Please note that all values here are machine-learned estimates of the indicated method's results, not actual calculations or measurements. Some random noise has been added.

Question: For indium (101) on alumina (100) (β-gallia structure) with 2.3e14 Cl atoms per square centimetre trapped beneath the film (remark: not checked against measurements), what is the interfacial work of separation (both surfaces relaxed, impurity retained by the one that binds it more strongly) in ML-predicted r²SCAN? Answer: 0.18 J m⁻².
With exchange and correlation described by ML-predicted r²SCAN, the relaxed separation work for CuPd (110) deposited over O at a coverage of 0.29 ML on hafnium oxide (101) (tetragonal zirconia structure) (remark: not checked against measurements) is about 0.8 J m⁻².
Within ML-predicted r²SCAN+rVV10, the relaxed interfacial work of separation for the nickel monoaluminide (110)/tantalum hemicarbide (01-11) (anti-CdI2 structure) interface after the addition of 1.4e15 F atoms per square centimetre (remark: this method has passed no lab check, and failed one on pairs that react) comes to 1.2 J m⁻².
ML-predicted r²SCAN+rVV10 | a layer of gold (111) on a substrate of titanium nitride (110) (rock salt structure) with O at a coverage of 0.80 ML sandwiched between them (remark: this method has passed no lab check, and failed one on pairs that react) | relaxed film-substrate work of separation | 0.5 J m⁻²
